crystal, symmetry, case, theory, remark, result
SiPd/a-HfO₂, -, -, ML-DFT-r2SCAN, a learned potential made the glass; this method failed a lab check, effective work function 4.01 eV
CsBaP₃O₉, "P2₁/c, no. 14", "cesium vacancy (V_Cs) diffusion, ion charge: 1, path: the easiest", ML-HSE06 on a learned potential's paths, -, migration barrier 0.73 eV